formula	symmetry	method	result
orthorhombic Zn5Ni5Sr2	Cmmm, orthorhombic	ML-DFT (r2SCAN)	imaginary part of the interband dielectric function at 5 eV 4.47
triclinic C20H18Fe3Se4O18	P-1, triclinic	ML-r2SCAN+rVV10	gap to the next-higher conduction band in the same spin channel 0.04 eV